These calculated values have been blurred a little, so none is exact.

In the approximate DFT-r2SCAN description of Sb in place of Ge or Si at the interface of Si0.5Ge0.5 on Si(111) (0.65×10¹⁴ per cm²) (remark: the alloy is an ordered stand-in), the interfacial segregation energy relative to bulk Si0.5Ge0.5 is about -0.03 eV.
The predicted interfacial segregation energy relative to bulk In0.5Ga0.5As for substitutional S on the As or P site at the In0.5Ga0.5As/InP(001) heterointerface (at a coverage of 0.72 × 10¹⁴ atoms cm⁻²), using approximate DFT-r2SCAN, is -0.03 eV.
This section concerns substitutional Mg on the Al or Ga site at the Al0.25Ga0.75As/GaAs(001) heterointerface (at a coverage of 1.56 × 10¹⁴ atoms cm⁻²), whose interfacial segregation energy relative to bulk Al0.25Ga0.75As in approximate DFT-HSE06 is 0.02 eV.
Estimated ΔE_seg (bulk Si → interface) for the Si0.5Ge0.5/Si(001) heterostructure with an interfacial Ge or Si atom replaced by Be (at a coverage of 1.69 × 10¹⁴ atoms cm⁻²) (remark: the alloy is an ordered stand-in) (approximate DFT-r2SCAN): -0.53 eV.
System: the Si0.5Ge0.5/Si(111) heterostructure with an interfacial Ge or Si atom replaced by In (at a coverage of 1.95 × 10¹⁴ atoms cm⁻²) (remark: the alloy is an ordered stand-in); functional: approximate DFT-HSE06; ΔE_seg (bulk Si → interface): -0.26 eV.
